Rough figures, taken from calculations and perturbed at random

At the approximate HSE06 level, a Be-for-Si substitution neighboring an As-for-Si substitution in 4H-silicon carbide shows a (0/−1) acceptor level below the conduction band of 2.38 eV.
According to approximate HSE06, a H interstitial defect neighboring a Ti-for-Hf substitution in hafnium orthosilicate (space group #141) has a (0/−2) transition level below the conduction band of 1.76 eV.
At the approximate HSE06 level, a B-for-Si substitution neighboring a B-for-Si substitution in disilicon dinitride oxide (space group #36) (remark: the host may rearrange around B_Si–B_Si(+1); the host may rearrange around B_Si–B_Si(0)) shows a (+1/0) donor level below the conduction band of 5.61 eV.